Estimates, from a fitted model

For each compound: ML-estimated energy gap [electron volts]; ML-estimated average volume per atom [Å³]
Zn<sub>0.6</sub>Fe<sub>0.4</sub>Te, 1.22, 26.7
KInSnAs2Se7, 1.54, 28.2
SnCl<sub>1.85</sub>Br<sub>0.15</sub>, 3.75, 27.1
LuCuTeO, 2.01, 17.94
Sn<sub>0.04</sub>TePb<sub>0.96</sub>, 0.26, 33.1
Cd2BiPO6, 3.34, 13.51
CsPb<sub>2</sub>I<sub>0.1</sub>Br<sub>4.9</sub>, 3.55, 34.1
RbAgPS<sub>3</sub>, 2.88, 25.1
BaSrGeSe<sub>4</sub>, 2.46, 30.0
Gd<sub>2</sub>CuIrO<sub>6</sub>, 0.89, 12.15
Ge2C2N2O, 3.62, 14.55
Rb2PdN2, 1.26, 22.8
CaAs<sub>2</sub>H<sub>2</sub>O<sub>7</sub>, 5.03, 11.70
Tl2Hg1.4Eu0.6PdCl8, 2.23, 27.9
Rb1.96K0.04AgBiBr6, 2.10, 35.2
InHg4As1.11Br4.89, 2.24, 30.4
Zn0.9Al0.1Sb0.1S0.9, 2.61, 20.6
NaBr<sub>0.25</sub>Cl<sub>0.75</sub>, 7.65, 23.6
SnSb<sub>6</sub>Te<sub>10</sub>, 0.32, 32.0
NaCdCuSe<sub>3</sub>, 1.14, 24.1
PdSO<sub>3</sub>, 2.60, 14.83
GaAs0.1Sb0.9, 0.65, 27.9
Ba<sub>0.8</sub>Ni<sub>0.2</sub>GeN<sub>2</sub>, 2.44, 15.54
SrPt(BrO<sub>3</sub>)<sub>4</sub>, 2.62, 15.85
InSn<sub>2</sub>SbTe<sub>5</sub>, 0.42, 31.7
Rb<sub>2</sub>NaScCl<sub>6</sub>, 5.43, 27.9
Zn0.8Be0.2Sb, 0.66, 23.7
Ce<sub>2</sub>Co<sub>2</sub>S<sub>2</sub>O<sub>3</sub>, 1.51, 15.52
Li<sub>0.82</sub>GaCu<sub>0.18</sub>O<sub>2</sub>, 3.18, 10.65
Zn<sub>1.8</sub>B<sub>0.2</sub>SbN<sub>3</sub>, 1.82, 12.73
Ba2As0.7Bi1.3Se5, 1.02, 30.5
Al0.34Sc0.66N (P63mc), 2.95, 11.16